Task: estimate the ML-r²SCAN+rVV10 and r²SCAN result for TlCuUS3 [P1].
Answer: effective mass of the electron polaron 2.65 m0